Estimated by a model fitted to DFT

surrogate r2SCAN+rVV10 run on Tc(0001) grown on Ru2B3(10-11) finished: W_sep = 4.9 J/m²
surrogate r2SCAN+rVV10 run on Fm-3m Co(111) on P6422 TaSi2(10-10) finished: W_sep = 4.13 J/m²
surrogate r2SCAN+rVV10 run on PdF4(010) grown on BaGeO3(001) finished: W_sep = 1.35 J/m²
surrogate r2SCAN+rVV10 run on PtSb(10-10) grown on TiSi2(001) [Fddd] finished: W_sep = 1.56 J/m²
surrogate r2SCAN+rVV10 run on Pnma IrSi(011) on R-3m GaGeTe(0001) (remark: this method failed a lab check: work of separation) finished: W_sep = 0.52 J/m²
surrogate r2SCAN+rVV10 run on Rh(110) grown on La2O2Se(0001) (remark: this method failed a lab check: work of separation) finished: W_sep = 1.65 J/m²
surrogate r2SCAN+rVV10 run on CrO2(110) grown on MnO2(110) (remark: this method failed a lab check: work of separation) finished: W_sep = 2.72 J/m²
surrogate r2SCAN+rVV10 run on Ho(10-10) grown on K2Pt(111) (remark: this method failed a lab check: work of separation) finished: W_sep = 1.3 J/m²
surrogate r2SCAN+rVV10 run on I4/mcm W2B(101) on P6/mmm BaAg5(10-10) finished: W_sep = 2.65 J/m²
surrogate r2SCAN+rVV10 run on Cd(10-11) grown on BaNbO3(110) finished: W_sep = 0.93 J/m²
surrogate r2SCAN+rVV10 run on ZrNi3(10-10) grown on BeO(10-10) (remark: this method failed a lab check: work of separation) finished: W_sep = 2.03 J/m²
surrogate r2SCAN+rVV10 run on Ti2O(0001) grown on GaSb(111)A (remark: this method failed a lab check: work of separation) finished: W_sep = 2.73 J/m²
surrogate r2SCAN+rVV10 run on CaHCl(001) grown on RbLaSe2(11-20) finished: W_sep = 0.22 J/m²
surrogate r2SCAN+rVV10 run on Rh(001) in contact with MgB-terminated MgB2(10−14) (remark: this method has passed no lab check, and failed one on pairs that react) finished: W_sep = 4.09 J/m²
surrogate r2SCAN+rVV10 run on F-43m BAs(110) on F-43m LiZnN(110) finished: W_sep = 2.64 J/m²
surrogate r2SCAN+rVV10 run on MoC(10-10) grown on Cu3Au(110) finished: W_sep = 3.17 J/m²
surrogate r2SCAN+rVV10 run on TiN(001) in contact with Ti-terminated PbTiO3(100) (remark: this method failed a lab check: a work of adhesion's change between two substrates) finished: W_sep = 1.84 J/m²
surrogate r2SCAN+rVV10 run on KAuO2(011) grown on ZnSiN2(100) finished: W_sep = 1.38 J/m²
surrogate r2SCAN+rVV10 run on Pm-3m ThTe(110) on Fm-3m NaBr(100) (remark: this method failed a lab check: work of separation) finished: W_sep = 0.43 J/m²
surrogate r2SCAN+rVV10 run on K(110) on RuB2(210) (ruthenium diboride structure) (remark: this method has passed no lab check, and failed one on pairs that react) finished: W_sep = 1.35 J/m²
surrogate r2SCAN+rVV10 run on CoGe2(110) grown on SrF2(110) (remark: this method failed a lab check: work of separation) finished: W_sep = 0.54 J/m²
surrogate r2SCAN+rVV10 run on Pm-3m ZrRh3(111) on R3m MoS2(0001) (remark: this method failed a lab check: work of separation) finished: W_sep = 1.96 J/m²
surrogate r2SCAN+rVV10 run on Ca(001) on LaGaO3(100) (orthorhombic perovskite structure) (remark: this method failed a lab check: a work of adhesion's change between two substrates) finished: W_sep = 2.18 J/m²
surrogate r2SCAN+rVV10 run on Zr3AlN(021) grown on TbAs(100) finished: W_sep = 2.12 J/m²
surrogate r2SCAN+rVV10 run on cubic C(100) grown on NdS2(010) finished: W_sep = 1.9 J/m²
surrogate r2SCAN+rVV10 run on Na(110) grown on FeAs2(101) (remark: this method failed a lab check: work of separation) finished: W_sep = 1.31 J/m²
surrogate r2SCAN+rVV10 run on NdTe(100) grown on MgAu(110) finished: W_sep = 1 J/m²
surrogate r2SCAN+rVV10 run on Nb(110) grown on Bi2MgO6(100) (remark: this method failed a lab check: work of separation) finished: W_sep = 6.09 J/m²
surrogate r2SCAN+rVV10 run on Rb2PtS2(011) grown on tetragonal GeO2(110) finished: W_sep = 0.75 J/m²
surrogate r2SCAN+rVV10 run on Er(10-10) grown on Ta2O5(100) (remark: this method failed a lab check: work of separation) finished: W_sep = 2.71 J/m²
surrogate r2SCAN+rVV10 run on P63/mmc Be(10-11) on Fm-3m Cu(111) finished: W_sep = 3.81 J/m²
surrogate r2SCAN+rVV10 run on HoTl(110) grown on hexagonal CdS(11-20) (remark: this method failed a lab check: work of separation) finished: W_sep = 1.42 J/m²